Zr$_{3}$Fe$_{3}$SiAs$_{2}$ (P$\bar{6}$2m) by ML-DFT (r2SCAN) → ΔH$_{f}$ -0.76 eV atom⁻¹
Mg$_{2}$NbN$_{3}$ (C2/c), Nb$_{\mathrm{Mg}}$ center by ML-r²SCAN with HSE06 band edges (remark: further charges may be stable) → acceptor level (−/0) above E$_{v}$ 2.38 eV
hexagonal Ta$_{2}$GaC (0001) grown on cubic HfN (100) by ML-r²SCAN+rVV10 (remark: this method failed a lab check) → work of separation 3.16 J/m2
YHfFe$_{4}$Si$_{2}$B$_{4}$ (P3m1) by ML-DFT (r2SCAN) → predicted band-gap energy 0.00 eV